Estimates for ideal, clean interfaces

| formula | method | remark | result |
|---|---|---|---|
| Ir2Si(001)/orthorhombic BiVO4(001) junction | surrogate r²SCAN+rVV10 | this method failed a lab check: work of separation | work per unit area to separate the interface into two free surfaces 1.41 J/m² |
| P-3m1 Ba3MgNb2O9(11-20) on P-3m1 MgBr2(0001) | surrogate r²SCAN+rVV10 | - | work per unit area to separate the interface into two free surfaces 0.38 J/m² |
| Li(110) on a B-ended ScB2(0001) substrate | surrogate r²SCAN+rVV10 | this method has passed no lab check, and failed one on pairs that react | reversible work per unit area to separate the interface into two free surfaces 4.22 J/m² |
| TiS2(0001)/CaI2(0001) junction | surrogate r²SCAN+rVV10 | - | work per unit area to separate the interface into two free surfaces 0.22 J/m² |
| tetragonal BaTiO3(100)/LiCl(100) junction | surrogate r²SCAN+rVV10 | - | work per unit area to separate the interface into two free surfaces 0.49 J/m² |
| TaNi2(112)/TmAu(100) junction | surrogate r²SCAN+rVV10 | - | work per unit area to separate the interface into two free surfaces 3.57 J/m² |
| TbAs(100)/Ag2ZnSiS4(010) junction | surrogate r²SCAN+rVV10 | this method failed a lab check: work of separation | work per unit area to separate the interface into two free surfaces 0.6 J/m² |
| TiAl3(101)/MgTe(10-10) junction | surrogate r²SCAN+rVV10 | this method failed a lab check: work of separation | work per unit area to separate the interface into two free surfaces 1.19 J/m² |
| Fm-3m Cu(111) on P-31c Ti6O(0001) | surrogate r²SCAN+rVV10 | - | work per unit area to separate the interface into two free surfaces 4.08 J/m² |
| CoPt(001)/GdScO3(001) junction | surrogate r²SCAN+rVV10 | this method failed a lab check: work of separation | work per unit area to separate the interface into two free surfaces 2.42 J/m² |
| ZnSe(110)/Cu3NbS4(110) junction | surrogate r²SCAN+rVV10 | - | work per unit area to separate the interface into two free surfaces 0.74 J/m² |
| Pm-3m SrTl(110) on Pm-3m BaZrO3(110) | surrogate r²SCAN+rVV10 | this method failed a lab check: work of separation | work per unit area to separate the interface into two free surfaces 1.43 J/m² |
| Immm V3B4(001) on I-4 Ni3P(110) | surrogate r²SCAN+rVV10 | - | work per unit area to separate the interface into two free surfaces 4.96 J/m² |
| Ti3AlC(100)/Pt2Si3(10-10) junction | surrogate r²SCAN+rVV10 | - | work per unit area to separate the interface into two free surfaces 2.86 J/m² |
| Pm-3m Sc3InN(100) on I-42d SiO2(110) | surrogate r²SCAN+rVV10 | this method failed a lab check: work of separation | work per unit area to separate the interface into two free surfaces 2.41 J/m² |
| Ti2InN(0001)/In(110) junction | surrogate r²SCAN+rVV10 | - | work per unit area to separate the interface into two free surfaces 3.06 J/m² |